rock-salt InTe(100) on top of orthorhombic AlGaN2(010) [wurtzite (10-10)] by ML-r2SCAN+rVV10 with HSE06 band edges (remark: this method failed a lab check) → n-type Schottky barrier height 2.07 eV
tetragonal HfSiS(001) on top of cubic ScNiSb(100) by ML-r2SCAN+rVV10 with HSE06 band edges (remark: this method failed a lab check) → n-type Schottky barrier height 0.40 eV
rhombohedral Zr3O(0001) on top of hexagonal AlN(10-10), coincidence cell 4 by ML-r2SCAN+rVV10 with HSE06 band edges (remark: this method failed a lab check) → n-type Schottky barrier height 2.42 eV
hexagonal Mo2GaC(10-10) on top of GeO2(110) (I-42d) by ML-r2SCAN+rVV10 with HSE06 band edges (remark: this method failed a lab check) → n-type Schottky barrier height 1.38 eV
rhombohedral Bi(01-15) on top of PbFCl-type BaHCl(001) by ML-r2SCAN+rVV10 with HSE06 band edges (remark: this method failed a lab check) → n-type Schottky barrier height 2.09 eV
cubic CoSi2(111) on top of cubic AlP(110) by ML-r2SCAN+rVV10 with HSE06 band edges (remark: this method failed a lab check) → n-type Schottky barrier height 0.60 eV
P63/mmc PtSn(10-11) on F-43m NbFeSb(100) by ML-r2SCAN+rVV10 with HSE06 band edges (remark: this method failed a lab check) → n-type Schottky barrier height 0.45 eV
orthorhombic TiGe2(111) on top of monoclinic Ca3V2O8(11-2) by ML-r2SCAN+rVV10 with HSE06 band edges (remark: this method failed a lab check) → n-type Schottky barrier height 0.92 eV
I41/amd YSi2(103) on Fm-3m Li2Se(111) by ML-r2SCAN+rVV10 with HSE06 band edges (remark: this method failed a lab check) → n-type Schottky barrier height 2.01 eV
hexagonal Dy(0001) on top of rhombohedral Al2O3(01-12) by ML-r2SCAN+rVV10 with HSE06 band edges (remark: this method failed a lab check; 4f levels left out) → n-type Schottky barrier height 2.99 eV
monoclinic Ta2Te3(20-1) on top of tetragonal La2O2Te(101) by ML-r2SCAN+rVV10 with HSE06 band edges (remark: this method failed a lab check) → n-type Schottky barrier height 2.66 eV
cubic ZrRu(110) on top of hexagonal MoTe2(0001) by ML-r2SCAN+rVV10 with HSE06 band edges (remark: this method failed a lab check) → n-type Schottky barrier height 0.38 eV
Pbcn FeAl3Si2(001) on Cmce LaOS(110) by ML-r2SCAN+rVV10 with HSE06 band edges (remark: this method failed a lab check) → n-type Schottky barrier height 1.26 eV
cubic Ir(110) on top of tetragonal LaOBr(001) by ML-r2SCAN+rVV10 with HSE06 band edges (remark: this method failed a lab check) → n-type Schottky barrier height 1.60 eV
cubic AcH2(111) on top of orthorhombic Sb2Se3(100), coincidence cell 2 by ML-r2SCAN+rVV10 with HSE06 band edges (remark: this method failed a lab check) → n-type Schottky barrier height 0.19 eV
cubic Fe(110) on top of hexagonal SrCuAs(10-12) by ML-r2SCAN+rVV10 with HSE06 band edges (remark: this method failed a lab check) → n-type Schottky barrier height 0.45 eV
orthorhombic NiSi(001) on top of cubic CrN(100) by ML-r2SCAN+rVV10 with HSE06 band edges (remark: this method failed a lab check) → n-type Schottky barrier height 0.40 eV
tetragonal Ir3Si(001) on top of scheelite-type HfGeO4(001) by ML-r2SCAN+rVV10 with HSE06 band edges (remark: this method failed a lab check) → n-type Schottky barrier height 2.16 eV
fcc Ni(111) on top of rhombohedral RbIO3(11-20) by ML-r2SCAN+rVV10 with HSE06 band edges (remark: this method failed a lab check) → n-type Schottky barrier height 0.99 eV
body-centered tetragonal In(101) on top of tetragonal SnO2(100) by ML-r2SCAN+rVV10 with HSE06 band edges (remark: this method failed a lab check) → n-type Schottky barrier height -0.46 eV
A15 Nb3Au(100) on top of cubic CaO(100) by ML-r2SCAN+rVV10 with HSE06 band edges (remark: this method failed a lab check) → n-type Schottky barrier height 1.42 eV
cubic TiW(111) [bcc (111)] on top of rhombohedral YOF(0001) by ML-r2SCAN+rVV10 with HSE06 band edges (remark: this method failed a lab check) → n-type Schottky barrier height 1.78 eV
TiSi2(010) (Fddd) on top of trirutile MgTa2O6(100) by ML-r2SCAN+rVV10 with HSE06 band edges (remark: this method failed a lab check) → n-type Schottky barrier height 0.52 eV
Pnma PtGe(101) on P63/mmc LaSeF(0001) by ML-r2SCAN+rVV10 with HSE06 band edges (remark: this method failed a lab check) → n-type Schottky barrier height 0.72 eV